| Crystal | Space group | Case | Method | Remark | Result |
|---|---|---|---|---|---|
| Hf$_3$Sc$_3$NiIr$_2$ | P-62m | - | ML-r2SCAN meta-GGA | - | shear elastic modulus 30 GPa |
| amorphous Al63Y24Si13 oxynitride with 20% N | - | - | ML-r2SCAN meta-GGA | a learned potential made the glass | E$_{form}$ -2.8 eV per atom |
| Mo$_3$La/amorphous ZrO$_2$ interface, interfacial oxygen 7 nm⁻² | - | - | ML-r2SCAN meta-GGA | a learned potential made the glass | work of separation with slabs frozen at the interface geometry 3.3 J m⁻² |
| amorphous Pd70In30 oxide | - | - | ML-r2SCAN+rVV10 | a learned potential made the glass | E$_{form}$ -1.2 eV per atom |
| Li$_4$MgGe$_2$S$_7$(010) | Cc | - | ML-r2SCAN+D4 | - | VBM depth below vacuum 6.2 eV |
| C$_6$H$_{14}$Cl$_2$N$_2$O$_2$Zn | P-1 | - | ML-r2SCANh | - | static dielectric constant κ 4.0 |
| junction between SrHf$_{0.5}$Sn$_{0.5}$O$_3$ and PbZrO$_3$ (substrate: KTaO$_3$(001)) | - | - | an ML model of a dielectric-dependent hybrid with spin–orbit coupling | this method failed a lab check | barrier height for holes going from SrHf$_{0.5}$Sn$_{0.5}$O$_3$ to PbZrO$_3$ -1.4 eV |
| Cd3Te2S | P31m | - | ML-r2SCAN meta-GGA | - | bulk elastic modulus 45 GPa |
| CsCuMoS4 | I-4 | temperature: 300 | ML-r2SCAN meta-GGA | - | direction-averaged phonon thermal conductivity of the isotopically pure crystal at 300 K from the Boltzmann transport equation with r2SCAN 0.9 W/m-K |
| PO$_2$F | Cc | - | ML-r2SCAN meta-GGA | - | static dielectric constant κ 4.1 |
| La$_2$Sm$_3$Se$_5$O$_{20}$F$_5$ | C2/m | - | ML-r2SCAN meta-GGA | without LO-TO splitting | highest Γ-point phonon frequency 959 cm-1 |
| CrMnSi$_4$ | P2 | chromium vacancy hopping, ion charge: 3, path: the easiest | ML-HSE06 on a learned potential's paths | - | E$_{mig}$ 2.8 eV |